Properties predicted by machine learning for real and hypothetical materials.

Calculations on Ge2P2Zn (P-4, #81) with ML-r²SCAN+rVV10 yield a predicted direct gap Eg^dir of 1.07 eV. Calculations on AsInO6Sn (P312, #149) with ML-DFT-r2SCAN yield a predicted direct gap Eg^dir of 2.14 eV. Calculations on Nd2O4Sn (P3_1, #144) with ML-r²SCAN+rVV10 (remark: 4f levels left out) yield a predicted direct gap Eg^dir of 2.41 eV. With ML-DFT-HSE06, we obtain for BiNbF10 (P-1) a predicted direct gap Eg^dir of 5.05 eV. Calculations on AuMgGdI6 (I212121) with ML-DFT-HSE06 yield a predicted direct gap Eg^dir of 3.06 eV. With ML-r²SCAN+rVV10, we obtain for B17H19N (P-421m) a predicted direct gap Eg^dir of 4.85 eV. With ML-DFT-HSE06, we obtain for Li2CaNiO3 (R3m) a predicted direct gap Eg^dir of 4.38 eV. With ML-r²SCAN+rVV10, we obtain for Cl4F2NpSn2 (C2/m, #12) a predicted direct gap Eg^dir of 1.60 eV.